Learned estimates of DFT results for possibly hypothetical materials:

ML-HSE06 gives aluminum incorporated on the hafnium sublattice (AlHf) in HfSnO4 in Cmmm (remark: further charges may be stable) an ε(0/-) − Ev of 0.71 eV.
ML-HSE06 gives the arsenic vacancy (VAs) in ordered MgSiAs0.5P1.5 in C2 (remark: further charges may be stable) an ε(0/-) − Ev of 1.26 eV.
ML-r²SCAN with HSE06 band edges gives carbon incorporated on the oxygen sublattice (CO) in Li6O(AsO4)Cl in F-43m (remark: further charges may be stable) an ε(0/-) − Ev of 4.51 eV.
ML-r²SCAN with HSE06 band edges predicts that silicon incorporated on the nitrogen sublattice (SiN) in CuSCN in P63mc (remark: further charges may be stable) has an ε(0/-) − Ev of 1.51 eV.
ML-r²SCAN with HSE06 band edges predicts that thallium incorporated on the lead sublattice (TlPb) in Ba2PbO3 in P-1 (remark: further charges may be stable) has an ε(0/-) − Ev of 1.20 eV.
ML-HSE06 predicts that the phosphorus vacancy (VP) in ZnSiP2 in I-42d (remark: further charges may be stable) has an ε(0/-) − Ev of 1.24 eV.
ML-r²SCAN with HSE06 band edges predicts that antimony incorporated on the tin sublattice (SbSn) in Sn7Si25 in P1 (remark: further charges may be stable) has an ε(0/-) − Ev of 1.14 eV.
ML-r²SCAN with HSE06 band edges predicts that oxygen incorporated on the fluorine sublattice (OF) in GdF3 in P63/m (remark: further charges may be stable) has an ε(0/-) − Ev of 4.20 eV.
ML-DD-RSH-CAM gives boron incorporated on the magnesium sublattice (BMg) in wurtzite-stannite Cu2MgSiSe4 (remark: further charges may be stable) an ε(0/-) − Ev of 2.15 eV.
ML-r²SCAN with HSE06 band edges gives lutetium incorporated on the zirconium sublattice (LuZr) in Zr3SiO8 in I-42m (remark: further charges may be stable) an ε(0/-) − Ev of 0.73 eV.
ML-r²SCAN with HSE06 band edges gives chlorine incorporated on the oxygen sublattice (ClO) in baryte (BaSO4) (remark: further charges may be stable) an ε(0/-) − Ev of 3.67 eV.
ML-r²SCAN with HSE06 band edges predicts that nitrogen incorporated on the oxygen sublattice (NO) in Ga4GeO8 in C2/m (remark: further charges may be stable) has an ε(0/-) − Ev of 2.40 eV.
ML-r²SCAN with HSE06 band edges gives vanadium incorporated on the aluminum sublattice in Al4C3 in R-3m (remark: further charges may be stable) an ε(0/-) − Ev of 2.02 eV.
ML-HSE06 predicts that promethium incorporated on the germanium sublattice (PmGe) in BaGeO3 in C2/c (remark: further charges may be stable; 4f levels left out) has an ε(0/-) − Ev of 1.78 eV.
ML-DD-RSH-CAM predicts that carbon incorporated on the selenium sublattice (CSe) in ordered HgSe0.25S0.75 in C2 (remark: further charges may be stable) has an ε(0/-) − Ev of 1.59 eV.
ML-HSE06 gives a boron interstitial (B_i) in tetragonal LiBO2 (remark: further charges may be stable) an ε(0/-) − Ev of 5.82 eV.
ML-r²SCAN with HSE06 band edges predicts that nitrogen incorporated on the oxygen sublattice (NO) in AlPO4 in P3121 (remark: further charges may be stable) has an ε(0/-) − Ev of 3.68 eV.
ML-HSE06 gives a phosphorus interstitial (P_i) in BP in F-43m (remark: further charges may be stable) an ε(0/-) − Ev of 1.31 eV.
ML-r²SCAN with HSE06 band edges gives S on N's site in Si2(CN2)N2 in Aea2 (remark: further charges may be stable) an ε(0/-) − Ev of 3.69 eV.
ML-HSE06 gives Al vacancy in Al5Sb3Te3 in P2221 (remark: further charges may be stable) an ε(0/-) − Ev of 0.42 eV.
ML-r²SCAN with HSE06 band edges gives carbon incorporated on the oxygen sublattice (CO) in ScLaO3 in R-3 (remark: further charges may be stable) an ε(0/-) − Ev of 3.10 eV.
ML-DD-RSH-CAM predicts that Sr on Cd's site in Cd4Te3S in P-43m (remark: further charges may be stable) has an ε(0/-) − Ev of 2.18 eV.
ML-HSE06 gives Au on Mg's site in MgHBO2 in P21/c (remark: further charges may be stable) an ε(0/-) − Ev of 3.06 eV.
ML-HSE06 gives bromine incorporated on the selenium sublattice (BrSe) in ordered AgIn0.5Al0.5Se2 in I-4 (remark: further charges may be stable) an ε(0/-) − Ev of 1.70 eV.
ML-HSE06 gives N on As's site in K3BAs2 in C2/c (remark: further charges may be stable) an ε(0/-) − Ev of 2.31 eV.
ML-HSE06 gives aluminum incorporated on the germanium sublattice (AlGe) in olivine-type Mg2GeS4 (remark: further charges may be stable) an ε(0/-) − Ev of 0.51 eV.
ML-r²SCAN with HSE06 band edges predicts that magnesium incorporated on the aluminum sublattice (MgAl) in Ba3Al2P4 in C2/c (remark: further charges may be stable) has an ε(0/-) − Ev of 0.15 eV.
ML-r²SCAN with HSE06 band edges gives the vanadium vacancy (Vac_V) in AlVO4 in C2/m (remark: further charges may be stable) an ε(0/-) − Ev of 1.94 eV.
ML-r²SCAN with HSE06 band edges gives Mg on Ga's site in Ca3Ga2P4 in C2/c (remark: further charges may be stable) an ε(0/-) − Ev of 0.00 eV.
ML-r²SCAN+rVV10 with HSE06 band edges gives copper incorporated on the magnesium sublattice (CuMg) in Ba2MgBiSb in Cmc21 (remark: further charges may be stable) an ε(0/-) − Ev of 0.18 eV.
ML-r²SCAN+rVV10 with HSE06 band edges gives tin incorporated on the tellurium sublattice (SnTe) in Al2Te5 in C2/m (remark: further charges may be stable) an ε(0/-) − Ev of 0.82 eV.
ML-HSE06 gives O vacancy in CdCO3 in R-3c (remark: further charges may be stable) an ε(0/-) − Ev of 4.51 eV.